At the ML-r2SCAN+U level, Cu3Nb7O19 (R-3c) (at 300 K) shows a 4ph percentage of the scattering rate of heat-carrying modes of 19.3. At the ML-r2SCAN+U level, Ba3NiO4 (R-3) (T = 300 K) shows a 4ph percentage of the scattering rate of heat-carrying modes of 9.8. According to ML-r2SCAN+rVV10, ZnTeS3 (Pnma) (T = 300 K) has a 4ph percentage of the scattering rate of heat-carrying modes of 11.3. At the ML-r2SCAN+U level, NiGe(BO3)2 (R-3) (T = 300 K) shows a 4ph percentage of the scattering rate of heat-carrying modes of 3.01. According to ML-r2SCAN meta-GGA, Tl2Ce(IO3)6 (R-3) (T = 300 K) has a 4ph percentage of the scattering rate of heat-carrying modes of 13.2. According to ML-r2SCAN meta-GGA, Ca3HfSn2O9 (P-3m1) (T = 300 K) has a 4ph percentage of the scattering rate of heat-carrying modes of 20.4. At the ML-r2SCAN meta-GGA level, AlIrSe3 (C2/m) (T = 300 K) shows a 4ph percentage of the scattering rate of heat-carrying modes of 4.10. According to ML-r2SCAN meta-GGA, Li2ZnGeS4 (Pc) (at 300 K) has a 4ph percentage of the scattering rate of heat-carrying modes of 8.9. According to ML-r2SCAN+U, Na3CoF6 (Pna21) (at 300 K) has a 4ph percentage of the scattering rate of heat-carrying modes of 20.4. According to ML-r2SCAN meta-GGA, AlTlCd2F10 (P2_1/c) (T = 300 K) has a 4ph percentage of the scattering rate of heat-carrying modes of 17.9. At the ML-r2SCAN meta-GGA level, La2MnS4 (Fd-3m) (T = 300 K) shows a 4ph percentage of the scattering rate of heat-carrying modes of 8.7. According to ML-r2SCAN+U, DyZnInFe2O7 (Pcca) (T = 300 K) has a 4ph percentage of the scattering rate of heat-carrying modes of 8.4. At the ML-r2SCAN meta-GGA level, RbYbSiSe4 (P2_1) (T = 300 K) shows a 4ph percentage of the scattering rate of heat-carrying modes of 10.5. According to ML-r2SCAN meta-GGA, MgLa2HfS6 (R3) (at 300 K) has a 4ph percentage of the scattering rate of heat-carrying modes of 6.7. According to ML-r2SCAN+U, RaMn2F6 (C2/m) (T = 300 K) has a 4ph percentage of the scattering rate of heat-carrying modes of 19.6. At the ML-r2SCAN+rVV10 level, Al2In3SnBi6Te4 (C2/c) (T = 300 K) shows a 4ph percentage of the scattering rate of heat-carrying modes of 15.6. According to ML-r2SCAN meta-GGA, Gd2Pt(SO4)2(TeO3)2 (P-1) (T = 300 K) has a 4ph percentage of the scattering rate of heat-carrying modes of 22.8. According to ML-r2SCAN+rVV10, Sr3In2P4 (C2/c) (T = 300 K) has a 4ph percentage of the scattering rate of heat-carrying modes of 11.0. At the ML-r2SCAN+U level, Mg2MnSnO6 (R3) (T = 300 K) shows a 4ph percentage of the scattering rate of heat-carrying modes of 2.73. At the ML-r2SCAN+U level, FeZnF4 (P2_1/c) (T = 300 K) shows a 4ph percentage of the scattering rate of heat-carrying modes of 10.9. According to ML-r2SCAN+U, BaCr(SeO3)2 (C2/c) (T = 300 K) has a 4ph percentage of the scattering rate of heat-carrying modes of 18.2. According to ML-r2SCAN meta-GGA, CsN10 (Im-3) (at 300 K) has a 4ph percentage of the scattering rate of heat-carrying modes of 19.6. At the ML-r2SCAN meta-GGA level, strontium gallate (R3m) (T = 300 K) shows a 4ph percentage of the scattering rate of heat-carrying modes of 20.9. According to ML-r2SCAN meta-GGA, Sr9Li2Sn4O14 (C2/m) (at 300 K) has a 4ph percentage of the scattering rate of heat-carrying modes of 9.5. According to ML-r2SCAN meta-GGA, scheelite-type silver(I) periodate (T = 300 K) has a 4ph percentage of the scattering rate of heat-carrying modes of 17.2. At the ML-r2SCAN+U level, Mg2CoTeO6 (P1) (T = 300 K) shows a 4ph percentage of the scattering rate of heat-carrying modes of 3.77. At the ML-r2SCAN+rVV10 level, Sr2ZnCdTe4 (I-42d) (at 300 K) shows a 4ph percentage of the scattering rate of heat-carrying modes of 18.2. At the ML-r2SCAN+U+rVV10 level, ZnS2O6F2 (P-3) (T = 300 K) shows a 4ph percentage of the scattering rate of heat-carrying modes of 24.2. According to ML-r2SCAN meta-GGA, CdMg2Se3 (Cc) (T = 300 K) has a 4ph percentage of the scattering rate of heat-carrying modes of 16.2. According to ML-r2SCAN+U, Co2(AsO4)Br (P2_1/m) (T = 300 K) has a 4ph percentage of the scattering rate of heat-carrying modes of 11.2. According to ML-r2SCAN+rVV10, LiAl3As2Te2 (P-4m2) (T = 300 K) has a 4ph percentage of the scattering rate of heat-carrying modes of 14.2. According to ML-r2SCAN+U, Y3Ti20Fe6O38 (C2/m) (T = 300 K) has a 4ph percentage of the scattering rate of heat-carrying modes of 5.66.